Approximate values from a learned model for known or invented materials (not simulated directly).

Crystal & Space group & Method & Abbe number \\
\hline
CuBiF5 & C2/c, No. 15 & ML-r2SCAN+rVV10 shifted to the HSE06 gap & 43 \\
MgGe6N8 & Imm2, No. 44 & ML-r2SCAN shifted to the HSE06 gap & 27 \\